All results below come from a machine-learned surrogate that estimates what the named method would give; none is a calculation or measurement. Some random noise has been added.

We report the ML-estimated r2SCAN relaxed separation work for the interface between Mg(0001) and YOF(0001) containing an amount of sulfur equivalent to 0.56 ML (remark: not checked against measurements) as about 0.7 J m-2.
When ZrC(001) covered first with 1.17 ML of oxygen and then with Ce(111) (remark: this method has passed no lab check, and failed one on pairs that react) is treated with ML-estimated r2SCAN+rVV10, the work of separation after relaxation is 1.2 J m-2.
For the impurity-modified work of separation for La-terminated La₂SiO₅(010) coated with In(101), with 3.2 atoms/nm² of fluorine at the boundary (remark: not checked against measurements), the ML-estimated r2SCAN value is 0.9 J m-2.
In the ML-estimated r2SCAN description of Ru(0001) on LaAlO₃(10-14) with 0.50 ML of aluminum where the two meet (remark: not checked against measurements), the work of separation (relaxed, with the impurity staying on whichever surface gives the lower energy) is 1.7 J m-2.
Entry for the interface between Au(111) and HfN(110) containing an amount of sulfur equivalent to 0.45 ML (remark: this method has passed no lab check, and failed one on pairs that react): ML-estimated r2SCAN+rVV10 relaxed separation work = about 0.6 J m-2.
The value we adopt for the ML-estimated r2SCAN relaxed work of separation of Pb(111) on Si-terminated RuSi(111) with a sheet density of 8.8e14 magnesium atoms per cm² trapped beneath the film (remark: not checked against measurements) is about 1.32 J m-2.
ML-estimated r2SCAN+rVV10 | Cu(111)/Ni₂Si(210) with 9.7 atoms of oxygen per square nanometre between film and substrate (remark: this method has passed no lab check, and failed one on pairs that react) | work of separation (relaxed, with the impurity staying on whichever surface gives the lower energy) | about 1.2 J m-2
What does ML-estimated r2SCAN+rVV10 give for the work of separation (relaxed, with the impurity staying on whichever surface gives the lower energy) of Ag(111) on tetragonal zirconia-type ZrO₂(001) with 2.3e14 atoms/cm² of fluorine trapped beneath the film (remark: this method failed a lab check: a work of adhesion's change between two substrates)? 1.33 J m-2.
System: CuPd(110) in contact with WO₂(100) across an interface containing 3/4 ML of boron (remark: this method has passed no lab check, and failed one on pairs that react); functional: ML-estimated r2SCAN+rVV10; interfacial work of separation (both surfaces relaxed, impurity retained by the one that binds it more strongly): about 2.1 J m-2.
The ML-estimated r2SCAN+rVV10 functional places the relaxed separation work for Ag(111)/ReB₂(11-20) with carbon at a coverage of 1/3 ML between film and substrate (remark: this method has passed no lab check, and failed one on pairs that react) at about 2.1 J m-2.
Turning to an interface holding 4.4 atoms/nm² of chromium between Bi(0001) and Al-terminated V₂AlC(0001) (remark: this method has passed no lab check, and failed one on pairs that react), the ML-estimated r2SCAN+rVV10 impurity-modified work of separation amounts to 1.6 J m-2.
The short answer is that the ML-estimated r2SCAN interfacial work of separation for a layer of Sb(0001) on a substrate of TaN-terminated ε-TaN-type TaN(11-21) with manganese at 13.6 atoms per nm² sandwiched between them (remark: not checked against measurements) is 3.1 J m-2.
Density functional theory with ML-estimated r2SCAN puts the separation energy per unit area (after relaxation, impurity kept on the side that minimizes the energy) for Au(111) in contact with O-terminated PdCoO₂(0001) across an interface containing 0.43 ML of fluorine (remark: not checked against measurements) at about 0.13 J m-2.
Turning to Cu(111) in contact with MoO₂(-101) across an interface containing 7.4 fluorine atoms per square nanometre (remark: this method has passed no lab check, and failed one on pairs that react), the ML-estimated r2SCAN+rVV10 work of separation (relaxed separated slabs minus the joined interface, per unit area, with the impurity on its preferred side) amounts to about 1.96 J m-2.
For the relaxed work of adhesion for Rh(001) deposited over sulfur at 3.9 atoms per nm² on rutile-type TiO₂(110) (remark: this method failed a lab check: a work of adhesion's change between two substrates), the ML-estimated r2SCAN+rVV10 value is about 0.42 J m-2.
Going by ML-estimated r2SCAN+rVV10, the interfacial work of separation for the Tl(0001)/PtCoO₂(11-20) stack with carbon at a dose of 1.0e15 cm^-2 between the layers (remark: this method has passed no lab check, and failed one on pairs that react) should be about 0.4 J m-2.
The entry for β-silicon nitride-type Si₃N₄(10-10) coated with Ru(0001), with oxygen impurities at 3.4e14 cm⁻² at the boundary (remark: not checked against measurements) records the ML-estimated r2SCAN impurity-modified work of separation as 1.1 J m-2.
With ML-estimated r2SCAN+rVV10, the interfacial work of separation for the Pb(111)-on-Al-terminated Ti₂AlC(0001) interface carrying sulfur at a coverage of 1.29 ML (remark: this method has passed no lab check, and failed one on pairs that react) is about 0.75 J m-2.
